Estimates for ideal, clean interfaces

estimated r²SCAN+rVV10 predicts that the P-3m1 titanium diselenide (0001)/Pnma lithium phosphate (100) interface (remark: this method failed a lab check: work of separation) has a work of separation (WoS) of 0.3 J/m^2.
estimated r²SCAN+rVV10 predicts that I41/amd Sn(100) on P21/c Pt5Se4(001) has a work of separation (WoS) of 1.2 J/m^2.
estimated r²SCAN+rVV10 gives the Fm-3m lanthanum monotelluride (100)/P-6m2 gallium selenide (0001) interface (remark: this method failed a lab check: work of separation) a work of separation (WoS) of 0.5 J/m^2.
estimated r²SCAN+rVV10 gives the P21/m PbTi3O7 (001)/Fm-3m xenon (111) interface a work of separation (WoS) of 0.2 J/m^2.
estimated r²SCAN+rVV10 gives the Fm-3m erbium antimonide (100)/F-43m silicon carbide (100) interface (remark: this method failed a lab check: work of separation) a work of separation (WoS) of 3 J/m^2.
estimated r²SCAN+rVV10 predicts that the Pnma diniobium carbide (100)/R32 trinickel diselenide (10-11) interface has a work of separation (WoS) of 2.6 J/m^2.
estimated r²SCAN+rVV10 gives the I4/mmm titanium trialuminide (101)/C2/m Nb2Se (001) interface a work of separation (WoS) of 1.9 J/m^2.
estimated r²SCAN+rVV10 predicts that Pm-3n Mo3Ga(111) on P42/mnm Ti2N(110) has a work of separation (WoS) of 4.8 J/m^2.
estimated r²SCAN+rVV10 predicts that the P63/mmc rhenium (0001)/Pnma trinickel boride (010) interface has a work of separation (WoS) of 5.2 J/m^2.
estimated r²SCAN+rVV10 gives Fm-3m Pt(111) on Pm-3n V3Si(110) a work of separation (WoS) of 6.1 J/m^2.
estimated r²SCAN+rVV10 gives the R-3m PtTe (0001)/Pmmn TaNi3 (100) interface a work of separation (WoS) of 2.1 J/m^2.
estimated r²SCAN+rVV10 predicts that Pm-3m LaSn3(100) on Fm-3m ThN(110) has a work of separation (WoS) of 1.8 J/m^2.
estimated r²SCAN+rVV10 predicts that the Pm-3m Ti3AlC (100)/Pmmn copper germanide (001) interface has a work of separation (WoS) of 3 J/m^2.
estimated r²SCAN+rVV10 gives the Fm-3m copper (111)/Cc dicopper tin trisulfide (010) interface (remark: this method failed a lab check: work of separation) a work of separation (WoS) of 1.7 J/m^2.
estimated r²SCAN+rVV10 predicts that the P63mc molybdenum mononitride (10-10)/Amm2 barium titanate (100) interface (remark: this method failed a lab check: work of separation) has a work of separation (WoS) of 2.3 J/m^2.
estimated r²SCAN+rVV10 gives the I4/mmm La2BiO2 (103)/Fm-3m PtSn2 (111) interface a work of separation (WoS) of 0.9 J/m^2.
estimated r²SCAN+rVV10 predicts that the Pn-3m cuprous oxide (111)/R-3m Ba3As2O8 (0001) interface has a work of separation (WoS) of 0.6 J/m^2.
estimated r²SCAN+rVV10 gives the I4/mmm tungsten disilicide (110)/Cmcm Nb2B3 (111) interface a work of separation (WoS) of 3.7 J/m^2.
estimated r²SCAN+rVV10 predicts that the Cmcm YGe (010)/Im-3m chromium (110) interface has a work of separation (WoS) of 3.1 J/m^2.
estimated r²SCAN+rVV10 predicts that I41md TaP(101) on Fm-3m Rb2Se(110) (remark: this method failed a lab check: work of separation) has a work of separation (WoS) of 0.7 J/m^2.
estimated r²SCAN+rVV10 predicts that osmium (0001) on a hafnium carbide (001) (rock salt type) substrate (remark: this method has passed no lab check, and failed one on pairs that react) has an interfacial cleavage energy of 3.4 J/m^2.
estimated r²SCAN+rVV10 predicts that the Fd-3m NdPt2 (100)/P6/mmm scandium diboride (11-20) interface has a work of separation (WoS) of 3.6 J/m^2.
estimated r²SCAN+rVV10 predicts that AgMg (110) on an yttrium disilicate (110) (thortveitite type) substrate (remark: this method failed a lab check: a work of adhesion's change between two substrates) has an interfacial cleavage energy of 1.1 J/m^2.
estimated r²SCAN+rVV10 gives the Cmcm vanadium monoboride (111)/P21/c arsenic triselenide (010) interface (remark: this method failed a lab check: work of separation) a work of separation (WoS) of 1.8 J/m^2.
estimated r²SCAN+rVV10 gives CuAu (101) on a lithium chloride (001) (rock salt type) substrate (remark: this method failed a lab check: a work of adhesion's change between two substrates) an interfacial cleavage energy of 0.4 J/m^2.
estimated r²SCAN+rVV10 predicts that Fm-3m Co2MnGe(111) on P42/nmc Nb4O5(201) has a work of separation (WoS) of 2.9 J/m^2.
estimated r²SCAN+rVV10 predicts that the I4/mmm SrGa4 (112)/F-43m indium arsenide (110) interface (remark: this method failed a lab check: work of separation) has a work of separation (WoS) of 1.1 J/m^2.
estimated r²SCAN+rVV10 predicts that the C2/c CaGa4O7 (100)/P-31m strontium metaantimonate (11-20) interface has a work of separation (WoS) of 1.8 J/m^2.
estimated r²SCAN+rVV10 gives CuZn (110) on a vanadium disilicide (0001) (C40 type) substrate (remark: this method has passed no lab check, and failed one on pairs that react) an interfacial cleavage energy of 2.8 J/m^2.
estimated r²SCAN+rVV10 predicts that I41/amd Mo2N(001) on Pnnm NiSb2(101) has a work of separation (WoS) of 1.9 J/m^2.
estimated r²SCAN+rVV10 gives the Fm-3m silver (111)/P42/mnm iridium oxide (100) interface a work of separation (WoS) of 1.5 J/m^2.
estimated r²SCAN+rVV10 predicts that the P4/mmm BaNb4O6 (001)/Fm-3m lanthanum nitride (100) interface (remark: this method failed a lab check: work of separation) has a work of separation (WoS) of 1.6 J/m^2.